Q: What does ML-r²SCAN+rVV10 give for Au(001) on LiNbO3(11−20) (lithium niobate structure) (remark: this method failed a lab check)?
A: The ideal work of separation is 0.6 J/m^2.

Task: estimate the ML-r²SCAN+rVV10 result for Sc(0001) on TiO2(101) (anatase structure) (remark: this method failed a lab check).
Answer: ideal work of separation 2.9 J/m^2

Q: What does ML-r²SCAN+rVV10 give for Nb(110) on SrVO3(110) (cubic perovskite structure) (remark: this method failed a lab check)?
A: The ideal work of separation is 2.6 J/m^2.

Q: What does ML-r²SCAN+rVV10 give for the interface between calcium(001) and alumina(100) (β-gallia structure) (remark: this method failed a lab check)?
A: The ideal work of separation is 0.5 J/m^2.

Q: What does ML-r²SCAN+rVV10 give for Pb(111) on LiTaO3(10−10) (lithium niobate structure) (remark: this method failed a lab check)?
A: The ideal work of separation is 0.3 J/m^2.

Task: estimate the ML-r²SCAN+rVV10 result for the interface between osmium(0001) and strontium molybdate (001) (scheelite type) (remark: this method failed a lab check).
Answer: ideal work of separation 1.0 J/m^2

Q: What does ML-r²SCAN+rVV10 give for Cu(111) on Zr-ended CaZrO3(010) (orthorhombic perovskite structure) (remark: this method failed a lab check)?
A: The ideal work of separation is 1.2 J/m^2.

Q: What does ML-r²SCAN+rVV10 give for the interface between zinc(0001) and tungsten monoboride (110) (α-MoB type) (remark: this method failed a lab check)?
A: The ideal work of separation is 2.0 J/m^2.

Q: What does ML-r²SCAN+rVV10 give for the interface between bismuth(0001) and iridium oxide (101) (rutile type) (remark: this method failed a lab check)?
A: The ideal work of separation is 1.2 J/m^2.

Q: What does ML-r²SCAN+rVV10 give for the interface between nickel monoaluminide (110) and dimolybdenum nitride (100) (anti-anatase type) (remark: this method failed a lab check)?
A: The ideal work of separation is 3.1 J/m^2.

Task: estimate the ML-r²SCAN+rVV10 result for the interface between silver(111) and lanthanum oxybromide (001) (matlockite type) (remark: this method failed a lab check).
Answer: ideal work of separation 0.4 J/m^2

Q: What does ML-r²SCAN+rVV10 give for Ta(110) on Mg-ended KMgF3(001) (cubic perovskite structure) (remark: this method failed a lab check)?
A: The ideal work of separation is 0.6 J/m^2.

Task: estimate the ML-r²SCAN+rVV10 result for NiAl(110) on GeO2(100) (rutile structure) (remark: this method failed a lab check).
Answer: ideal work of separation 1.3 J/m^2

Task: estimate the ML-r²SCAN+rVV10 result for the interface between platinum(111) and palladium silicide (0001) (Fe2P type) (remark: this method failed a lab check).
Answer: ideal work of separation 3.5 J/m^2

Task: estimate the ML-r²SCAN+rVV10 result for the interface between copper(111) and vanadium pentoxide (001) (shcherbinaite type) (remark: this method failed a lab check).
Answer: ideal work of separation 1.0 J/m^2

Task: estimate the ML-r²SCAN+rVV10 result for the interface between niobium(110) and zinc metatitanate (0001) (ilmenite type) (remark: this method failed a lab check).
Answer: ideal work of separation 2.0 J/m^2

Q: What does ML-r²SCAN+rVV10 give for the interface between ruthenium(0001) and strontium fluoride (110) (fluorite type) (remark: this method failed a lab check)?
A: The ideal work of separation is 0.5 J/m^2.

Q: What does ML-r²SCAN+rVV10 give for the interface between cobalt(0001) and platinum silicide (111) (MnP type) (remark: this method failed a lab check)?
A: The ideal work of separation is 3.3 J/m^2.

Task: estimate the ML-r²SCAN+rVV10 result for Pt(111) on Sr-ended SrMoO3(001) (cubic perovskite structure) (remark: this method failed a lab check).
Answer: ideal work of separation 1.9 J/m^2

Q: What does ML-r²SCAN+rVV10 give for the interface between Cu3Au(111) and strontium stannate (001) (orthorhombic perovskite type) (remark: this method failed a lab check)?
A: The ideal work of separation is 1.4 J/m^2.

Q: What does ML-r²SCAN+rVV10 give for the interface between lithium(110) and gallium oxide (0001) (corundum structure) (remark: this method failed a lab check)?
A: The ideal work of separation is 2.3 J/m^2.

Task: estimate the ML-r²SCAN+rVV10 result for the interface between rhenium(0001) and Sc-terminated scandium diboride (11−21) (aluminium diboride type) (remark: this method failed a lab check).
Answer: ideal work of separation 3.0 J/m^2

Task: estimate the ML-r²SCAN+rVV10 result for the interface between silver(111) and Si-terminated lanthanum oxyorthosilicate (010) (X1 oxyorthosilicate type) (remark: this method failed a lab check).
Answer: ideal work of separation 0.6 J/m^2

Q: What does ML-r²SCAN+rVV10 give for the interface between aluminum(111) and potassium bromide (110) (rock salt type) (remark: this method failed a lab check)?
A: The ideal work of separation is 0.3 J/m^2.